We used a machine-learned model to estimate what the named method would give for every value below; these are not calculations or measurements. Some random noise has been added.

With exchange and correlation described by surrogate r2SCAN, the film-substrate work of separation (including relaxation, with the impurity remaining on the surface where it is more stable) for the Au(111)-on-SiC(110) (zinc blende structure) interface carrying S at 0.85 monolayer coverage (remark: not checked against measurements) is 0.2 J/m².
[surrogate r2SCAN] The interfacial work of separation for Cr(110) in contact with rock salt-type VC(110) across an interface containing Zr at 4.1 atoms per nm² (remark: not checked against measurements) is 3.7 J/m2.
The surrogate HSE06 value of the defect-defect binding energy for a single C interstitial adjacent to the Cl_Si substitutional defect in Si (remark: all defects neutral) is 2.32 eV.
The surrogate HSE06 number for the pair binding energy (neutral charge states, negative if unbound) of a defect pair in monolayer MoS2 with a single Na atom replacing Mo next to the Ag adatom is about 2.1 eV.
Method: surrogate HSE06; property: defect binding energy (pair and separate parts all uncharged, positive means bound); structure: a pair of adjacent defects in hafnon, HfSiO4 comprising an interstitial Fe atom and the Mn interstitial; value: -0.11 eV.
The surrogate HSE06 result for the neutral-pair binding energy (positive when the pair is more stable than its separate neutral parts) of Al on the W sublattice and a single Sc interstitial side by side in bulk 2H-WS2 is 2.10 eV.
The surrogate r2SCAN prediction for the interfacial dopant segregation energy of Al on the Si sublattice at the Lu/SiGe(110) interface (remark: an idealized interface) is about -0.7 eV.
With exchange and correlation described by surrogate HSE06, the trap binding energy (last interstitial only, all species neutral, positive if trapped) for Nb at an interstitial site bound to the vacancy-centred C2V cluster in Si is 4.12 eV.
The segregation energy (minimum dopant energy over interface sites minus its energy within the semiconductor) that surrogate r2SCAN assigns to Se occupying one Si site at the interface of Fe3Si (D03) on SiGe(110) (remark: an idealized interface) is -2.4 eV.
Density functional theory with surrogate HSE06 puts the trapping energy (energy released when the neutral cluster binds one more neutral interstitial) for a single F interstitial attached to a single P2V defect in germanium at about 1.7 eV.
Q: What is the surrogate r2SCAN relaxed film-substrate work of separation for the TiN(001)/Ta2C(01-11) (anti-CdI2 structure) boundary decorated with H at 0.12 monolayer coverage (remark: not checked against measurements)? A: 1.7 J/m².
Here the relaxed work of separation (cost per unit area of detaching the film, with the impurity on the more favourable face) for Pt(001) deposited over Mn impurities at 1.4e15 cm⁻² on rutile-type TiO2(100) (remark: not checked against measurements) is given by surrogate r2SCAN as about 1.72 J/m².
The surrogate HSE06 prediction for the defect-pair binding energy (all species neutral, positive for attraction) of N occupying one Ge site in the first coordination shell of P on the Ge sublattice in SiGe (F-43m) is 1.0 eV.
